# Values estimated by a neural network for real and hypothetical materials (not simulated directly)

Calculations on rhombohedral NaErS₂(101̄4)/orthorhombic Si₂N₂O(110) with ML-r²SCAN+rVV10 with HSE06 band edges (remark: 4f levels left out) yield a valence-band edge of the film above that of the substrate of 0.67 eV. Calculations on P21/m HfS3(001) on Ibam SiS2(100) with ML-r²SCAN+rVV10 with HSE06 band edges yield a valence-band edge of the film above that of the substrate of 0.21 eV. With ML-r²SCAN+rVV10 with HSE06 band edges, we obtain for trigonal MgO₂H₂(0001)/tetragonal CdGeAs₂(100) a valence-band edge of the film above that of the substrate of -1.35 eV. With ML-r²SCAN+rVV10 with HSE06 band edges, we obtain for monoclinic CuNbO₃(021)/wurtzite-derived Mg₂PN₃(100) a valence-band edge of the film above that of the substrate of -0.37 eV.